# Properties predicted by machine learning for possibly hypothetical materials (not simulated directly)

| compound | functional | remark | result |
|---|---|---|---|
| amorphous Ga2Mg2O5 on Ge7Sn | ML-r2SCAN with hybrid band edges | a learned potential made the glass; this method failed a lab check | conduction band offset (Ga₂Mg₂O₅ relative to Ge₇Sn) 1.68 eV |
| a-Hf₀.₅Zr₀.₅O₁.₄₅N₀.₃₆ on top of gallium nitride | ML-r2SCAN with hybrid band edges | a learned potential made the glass; this method failed a lab check | conduction band offset (Hf₀.₅Zr₀.₅O₁.₄₅N₀.₃₆ relative to GaN) 1.01 eV |
| a-Al₀.₈Er₀.₂O₁.₅ on top of gallium nitride | ML-r2SCAN with hybrid band edges | a learned potential made the glass; this method failed a lab check; 4f levels left out | conduction band offset (Al₀.₈Er₀.₂O₁.₅ relative to GaN) 2.32 eV |
| a-Zr₀.₉Er₀.₁O₁.₆₇N₀.₁₉ on top of germanium | ML-r2SCAN with hybrid band edges | a learned potential made the glass; this method failed a lab check; 4f levels left out | conduction band offset (Zr₀.₉Er₀.₁O₁.₆₇N₀.₁₉ relative to Ge) 1.88 eV |
| amorphous Al0.7La0.3O1.5 on monolayer MoS2 | ML-r2SCAN with hybrid band edges | a learned potential made the glass; this method failed a lab check | conduction band offset (Al₀.₇La₀.₃O₁.₅ relative to MoS₂) 3.06 eV |
| a-Tm₂O₃ on top of germanium | ML-r2SCAN with hybrid band edges | a learned potential made the glass; this method failed a lab check; 4f levels left out | conduction band offset (Tm₂O₃ relative to Ge) 2.61 eV |
| a-Lu₀.₅Zr₀.₅O₁.₅N₀.₁₇ on top of SiGe | ML-r2SCAN with hybrid band edges | a learned potential made the glass; this method failed a lab check | conduction band offset (Lu₀.₅Zr₀.₅O₁.₅N₀.₁₇ relative to SiGe) 1.79 eV |
| a-Si₀.₆B₀.₄O₁.₈ on top of In₂AsP | ML-r2SCAN with hybrid band edges | a learned potential made the glass; this method failed a lab check | conduction band offset (Si₀.₆B₀.₄O₁.₈ relative to In₂AsP) 5.10 eV |
| amorphous Hf0.9Er0.1O1.95 on GaN | ML-r2SCAN with hybrid band edges | a learned potential made the glass; this method failed a lab check; 4f levels left out | conduction band offset (Hf₀.₉Er₀.₁O₁.₉₅ relative to GaN) 1.85 eV |
| a-Ge₀.₉Ta₀.₁O₂.₀₅ on top of single-layer molybdenum diselenide | ML-r2SCAN with hybrid band edges | a learned potential made the glass; this method failed a lab check | conduction band offset (Ge₀.₉Ta₀.₁O₂.₀₅ relative to MoSe₂) 0.44 eV |
| amorphous Mg0.7Al0.3O1.15 on Si3Ge | ML-r2SCAN with hybrid band edges | a learned potential made the glass; this method failed a lab check | conduction band offset (Mg₀.₇Al₀.₃O₁.₁₅ relative to Si₃Ge) 1.79 eV |
| amorphous Ge0.9Ga0.1O1.95 on monolayer MoS2 | ML-r2SCAN with hybrid band edges | a learned potential made the glass; this method failed a lab check | conduction band offset (Ge₀.₉Ga₀.₁O₁.₉₅ relative to MoS₂) 0.66 eV |
| a-Sm₀.₆B₀.₄O₁.₅ on top of silicon | ML-r2SCAN with hybrid band edges | a learned potential made the glass; this method failed a lab check; 4f levels left out | conduction band offset (Sm₀.₆B₀.₄O₁.₅ relative to Si) 2.19 eV |
| a-Sm₀.₇Si₀.₃ON₀.₄₃ on top of silicon | ML-r2SCAN with hybrid band edges | a learned potential made the glass; this method failed a lab check; 4f levels left out | conduction band offset (Sm₀.₇Si₀.₃O₁N₀.₄₃ relative to Si) 1.56 eV |
| a-Ho₂O₃ on top of gallium arsenide | ML-r2SCAN with hybrid band edges | a learned potential made the glass; this method failed a lab check; 4f levels left out | conduction band offset (Ho₂O₃ relative to GaAs) 1.68 eV |
| a-Ti₀.₇Ca₀.₃O₁.₇ on top of 4H-SiC | ML-r2SCAN with hybrid band edges | a learned potential made the glass; this method failed a lab check | conduction band offset (Ti₀.₇Ca₀.₃O₁.₇ relative to 4H-SiC) -0.35 eV |
| a-Al₀.₇Ga₀.₃O₁.₅ on top of 4H-SiC | ML-r2SCAN with hybrid band edges | a learned potential made the glass; this method failed a lab check | conduction band offset (Al₀.₇Ga₀.₃O₁.₅ relative to 4H-SiC) 0.16 eV |
| a-Lu₀.₉Si₀.₁O₁.₅₅ on top of single-layer molybdenum disulfide | ML-r2SCAN with hybrid band edges | a learned potential made the glass; this method failed a lab check | conduction band offset (Lu₀.₉Si₀.₁O₁.₅₅ relative to MoS₂) 3.24 eV |
| a-NbO₁.₈₂N₀.₄₅ on top of germanium | ML-r2SCAN with hybrid band edges | a learned potential made the glass; this method failed a lab check | conduction band offset (Nb₁O₁.₈₂N₀.₄₅ relative to Ge) 0.76 eV |
| a-Fe₂O₃ on top of single-layer tungsten diselenide | ML-r2SCAN with hybrid band edges, after melting in r2SCAN | this method failed a lab check | conduction band offset (Fe₂O₃ relative to WSe₂) 0.15 eV |
| amorphous Nb2Zr2O9 on Ga2AsP | ML-r2SCAN with hybrid band edges | a learned potential made the glass; this method failed a lab check | conduction band offset (Nb₂Zr₂O₉ relative to Ga₂AsP) 0.45 eV |
| a-Be₂Nd₂O₅ on top of 4H-SiC | ML-r2SCAN with hybrid band edges | a learned potential made the glass; this method failed a lab check; 4f levels left out | conduction band offset (Be₂Nd₂O₅ relative to 4H-SiC) 0.65 eV |
| a-P₀.₉Al₀.₁O₂.₄ on top of gallium nitride | ML-r2SCAN with hybrid band edges | a learned potential made the glass; this method failed a lab check | conduction band offset (P₀.₉Al₀.₁O₂.₄ relative to GaN) 4.86 eV |
| a-TaO₁.₅₂N₀.₆₅ on top of SiGe₃ | ML-r2SCAN with hybrid band edges | a learned potential made the glass; this method failed a lab check | conduction band offset (Ta₁O₁.₅₂N₀.₆₅ relative to SiGe₃) 0.76 eV |
| a-Nb₀.₆Pr₀.₄O₂.₁ on top of 4H-SiC | ML-r2SCAN with hybrid band edges | a learned potential made the glass; this method failed a lab check; 4f levels left out | conduction band offset (Nb₀.₆Pr₀.₄O₂.₁ relative to 4H-SiC) -0.17 eV |
| a-Si₀.₅Sn₀.₅O₁.₇₁N₀.₁₉ on top of gallium nitride | ML-r2SCAN with hybrid band edges | a learned potential made the glass; this method failed a lab check | conduction band offset (Si₀.₅Sn₀.₅O₁.₇₁N₀.₁₉ relative to GaN) 0.55 eV |
| a-Sc₀.₈Ba₀.₂O₁.₄ on top of SiGe | ML-r2SCAN with hybrid band edges | a learned potential made the glass; this method failed a lab check | conduction band offset (Sc₀.₈Ba₀.₂O₁.₄ relative to SiGe) 2.09 eV |
| amorphous Hf0.9Zr0.1O2 on monolayer MoS2 | ML-r2SCAN with hybrid band edges | a learned potential made the glass; this method failed a lab check | conduction band offset (Hf₀.₉Zr₀.₁O₂ relative to MoS₂) 2.28 eV |
| amorphous Mg0.7Ta0.3O1.45 on GaN | ML-r2SCAN with hybrid band edges | a learned potential made the glass; this method failed a lab check | conduction band offset (Mg₀.₇Ta₀.₃O₁.₄₅ relative to GaN) 1.63 eV |
| a-AlYO₃ on top of 4H-SiC | ML-r2SCAN with hybrid band edges | a learned potential made the glass; this method failed a lab check | conduction band offset (AlYO₃ relative to 4H-SiC) 0.70 eV |
| amorphous Y2Zr2O7 on Si | ML-r2SCAN with hybrid band edges | a learned potential made the glass; this method failed a lab check | conduction band offset (Y₂Zr₂O₇ relative to Si) 1.48 eV |
| a-Zr₀.₆Ti₀.₄O₂ on top of 4H-SiC | ML-r2SCAN with hybrid band edges | a learned potential made the glass; this method failed a lab check | conduction band offset (Zr₀.₆Ti₀.₄O₂ relative to 4H-SiC) -0.12 eV |